Estimates for ideal, clean interfaces

P4/mmm BaNb7O9(001) on I4/m Ti4O5(001) / ML-predicted r²SCAN+rVV10 / interface separation energy 1.39 J m-2
F-43m AlAs(110) on Pnnm FeSe2(101) / ML-predicted r²SCAN+rVV10 / interface separation energy 0.86 J m-2